According to ML-r2SCAN meta-GGA, Ag2PdSn (I-4m2) has a shear modulus G of 26.0 GPa. At the ML-r2SCAN meta-GGA level, a (02-3)-oriented surface of Ag₃GaSnO₅ (P-1) shows an E_surf of 0.79 J/m^2. According to ML-r2SCAN+rVV10, a film of hexagonal Zr(10-11) on orthorhombic PtO₂(100) (remark: this method failed a lab check) has a work of separation of 6.96 J/m^2. At the ML-r2SCAN with HSE06 band edges level, ZnO(0001) with a LaZn₅ overlayer (remark: this method failed a lab check) shows an electron Schottky barrier of -0.79 eV. According to ML-r2SCAN with HSE06 band edges, N vacancy in Li4Sr3Ge2N6 (C2/m) (remark: further charges may be stable) has a (+/0) donor level above the valence band of 2.63 eV. At the ML-HSE06 with spin–orbit coupling level, the Si₀.₉₃₇₅Sn₀.₀₆₂₅/Si₀.₂₁₈₇₅Ge₀.₇₈₁₂₅ heterojunction, (110) orientation, at the in-plane lattice constant of Si₀.₅Ge₀.₅ (remark: this method failed a lab check) shows a valence band lineup (Si₀.₉₃₇₅Sn₀.₀₆₂₅ measured from Si₀.₂₁₈₇₅Ge₀.₇₈₁₂₅) of -0.49 eV. At the ML-HSE06 hybrid DFT level, Ni₂As₇I (P321) shows a predicted band-gap energy of 0.51 eV. According to ML-r2SCAN meta-GGA, α-Ga₂O₃(0001) with a TaSi₂ overlayer has an interfacial energy γ of -0.27 J/m^2. At the ML model of a dielectric-dependent hybrid with spin–orbit coupling level, the LaGa₀.₂₅Sc₀.₇₅O₃/PbZrO₃ heterojunction, (001) orientation, at the in-plane lattice constant of PbZr₀.₅Sn₀.₅O₃ (remark: this method failed a lab check) shows a conduction band lineup (PbZrO₃ measured from LaGa₀.₂₅Sc₀.₇₅O₃) of -1.88 eV. At the ML-r2SCAN+U level, Ca₄CrNb₃Cl₁₂ (P-1) (remark: without LO-TO splitting) shows a highest Γ-point phonon frequency of 341 cm^-1. According to ML-DD-RSH-CAM, a Cl_O center in Al₅Nb₃O₁₂ (P6₃/mmc) (remark: further charges may be stable) has a (+/0) donor level above the valence band of 1.93 eV. According to ML-r2SCAN with HSE06's shift, a-SrAlHfZrON (27.1 at.% Sr, 11.3 at.% Al, 8.4 at.% Hf, 2.5 at.% Zr, 20.3 at.% O and 30.4 at.% N) (remark: a learned potential made the glass; this method failed a lab check) has a predicted E_Tauc of 2.94 eV. At the ML-r2SCAN meta-GGA level, V₂Ta (P-3m1) shows a resistivity ρ at 300 K of 49 μΩ·cm. According to ML-r2SCAN+rVV10 with HSE06 band edges, Al₃Sc(111) deposited on ilmenite-type MgTiO₃(0001) has an electron Schottky barrier of 0.88 eV. According to ML-r2SCAN+rVV10, a film of hexagonal Ti₂AlC(0001) on loellingite FeAs₂(010) (remark: this method failed a lab check) has a work of separation of 3.69 J/m^2. At the ML-r2SCAN+U level, FeSn₂SbO₈ (P2) shows a conduction-band effective mass of 1.08 m0.